| formula | method | remark | effective gate work function φ_m,eff [eV] |
|---|---|---|---|
| a-HfO2–largely disordered CaCd interface | ML-DFT (r2SCAN) | a learned potential made the glass; this method failed a lab check | 3.31 |
| a-ZrO2–largely disordered BaTi interface | ML-DFT (r2SCAN) | a learned potential made the glass; this method failed a lab check | 3.51 |
| LuTa on amorphous ZrO2 | ML-DFT (r2SCAN) | a learned potential made the glass; this method failed a lab check | 3.58 |
| Bi3Zn on amorphous SiO2 | ML-DFT (r2SCAN) | a learned potential made the glass; this method failed a lab check | 4.07 |
| largely disordered Cu3Zr on amorphous ZrO2 | ML-DFT (r2SCAN) | a learned potential made the glass; this method failed a lab check | 3.71 |
| CuV on amorphous ZrO2 | ML-DFT (r2SCAN) | a learned potential made the glass; this method failed a lab check | 4.02 |
| a-Al2O3–Sr3Tc interface | ML-DFT (r2SCAN) | a learned potential made the glass; this method failed a lab check | 3.26 |
| a-ZrO2–Ir3Ta interface, with 7 interfacial O atoms per nm² | ML-DFT (r2SCAN) | a learned potential made the glass; this method failed a lab check | 5.16 |
| crystalline MgMo on amorphous Al2O3 with 4.5 O/nm² between them | ML-DFT (r2SCAN) | a learned potential made the glass; this method failed a lab check | 3.46 |
| largely disordered Mo3La on amorphous SiO2 | ML-DFT (r2SCAN) | a learned potential made the glass; this method failed a lab check | 3.21 |
| a-HfO2–crystalline Ta3Pt interface, with 2 interfacial O atoms per nm² | ML-DFT (r2SCAN) | a learned potential made the glass; this method failed a lab check | 3.94 |
| Tl3In on amorphous ZrO2 | ML-DFT (r2SCAN) | a learned potential made the glass; this method failed a lab check | 3.90 |
| crystalline Ti3ZrC4 on amorphous HfSiO4 with 4.5 O/nm² between them | ML-DFT (r2SCAN) | a learned potential made the glass; this method failed a lab check | 3.86 |
| a-HfO2–OsSc3 interface | ML-DFT (r2SCAN) | a learned potential made the glass; this method failed a lab check | 3.34 |
| a-HfO2–crystalline W3AlC4 interface, with 2 interfacial O atoms per nm² | ML-DFT (r2SCAN) | a learned potential made the glass; this method failed a lab check | 4.65 |
| a-HfSiO4–crystalline Zn3Al interface, with 2 interfacial O atoms per nm² | ML-DFT (r2SCAN) | a learned potential made the glass; this method failed a lab check | 4.34 |